Estimates, from a fitted model

# ML-estimated volume per atom [Å³]; ML-estimated enthalpy of formation [eV/atom]
TlS0.05Te0.95 = 32, -0.24
Mg2SiRh5P2 = 13.9, -0.81
AuBa4CsC4O4 = 21, -1.64
BaNi2Sb = 22, -0.51
NdCaHIO3 = 17.2, -2.67
BaW16N4O56 = 14.2, -1.89
CsFeC4N4 = 17.6, -0.03
SnAgGd = 24, -0.59
Cu3P4H48N2O30 = 8.7, -1.13
CsNiCO3F = 14.8, -1.89
Tb5(GeSb)2 = 26, -1.11
FeSiW = 12.6, -0.34
AlAsW2O8 = 13.6, -2.23
AgNiZnGdAs10 = 20, -0.34
Fe4MgK11O16 = 16.5, -1.72
CoEu4 = 38, -0.08